The following values are all machine-learning estimates of the named functional's results, rather than calculations or measurements. Some random noise has been added.

The entry for Ca on Ge's site next to Mg on Ge's site in zinc-blende SiGe (F-43m, an ordered alloy) records the ML-HSE06 binding energy (neutral defects, energy cost of separating the pair) as 1.3 eV.
At the ML-r2SCAN level, the interface segregation energy (lowest-energy interface site minus semiconductor bulk site) for substitutional Zn in the interfacial region of Tl/Ge (001) (remark: an idealized interface) is -0.7 eV.
We consider an Ag_i-C_O pair in sinoite (disilicon dinitride oxide), for which the ML-HSE06 binding energy (positive if they attract) (between neutral defects) is 4.3 eV.
Checked the ML-r2SCAN relaxed work of separation for an interface holding a sheet density of 5.0e14 C atoms per cm² between Ca (111) and TiN (110) (rock salt structure) (remark: not checked against measurements) and got 2.5 J/m2.
Method: ML-r²SCAN+rVV10; property: relaxed separation energy per unit area; structure: the Cr (110)/La₂O₃ (0001) (A-type sesquioxide structure) stack with N at 0.56 monolayer coverage between the layers (remark: this method failed a lab check: a work of adhesion's change between two substrates); value: about 1.38 J/m2.
[ML-r2SCAN] The relaxed work of separation for SrO (001) (rock salt structure) covered first with Cr at an areal density of 9.7 nm^-2 and then with Ru (0001) (remark: not checked against measurements) is 1.7 J/m2.
Question: For a boron–cobalt defect pair (B_Ge–Co_Ge) in tetragonal GeO₂, what is the binding energy (neutral defects, positive means attraction) in ML-HSE06? Answer: 0.5 eV.
Going by ML-r2SCAN, the dopant segregation energy for one Al atom in an interstitial position at the interface that Si (001) forms with alpha-FeSi₂ (remark: an idealized interface) should be -2.8 eV.
The ML-r2SCAN value of the interface segregation energy (lowest-energy interface site minus semiconductor bulk site) for Gd₃Si₅ on Ge (111) with the Se_Ge substitutional defect at the interface (remark: an idealized interface) is -3.1 eV.
Turning to substitutional indium paired with substitutional lithium in Ge, the ML-HSE06 pairing energy (neutral pair from neutral constituents, > 0 is attractive) amounts to 1.07 eV.
Our ML-HSE06 estimate of the Eb (energy released on pairing) for neutral defects for the complex formed by silicon-site ruthenium and scandium at an interstitial site in zircon-type hafnium orthosilicate is 7.8 eV.
Result for Ag on Si's site next to interstitial Al in diamond cubic Si (Fd-3m), ML-HSE06 level, E_b (isolated defects minus complex) for neutral defects: 2.1 eV.
The short answer is that the ML-HSE06 pair binding energy (energy released on pairing) for neutral pair from neutral constituents for Ga on Mo's site next to interstitial Na in 2H-MoS2 (P63/mmc) is about 1.4 eV.
ML-r2SCAN | an interstitial Pt atom at the interface of Y₀.₈Al₀.₂O₁.₅ on Si (001) (remark: an idealized interface; a learned potential made the glass) | dopant segregation energy (best interface site relative to the semiconductor interior, negative if the interface is preferred) | -0.49 eV
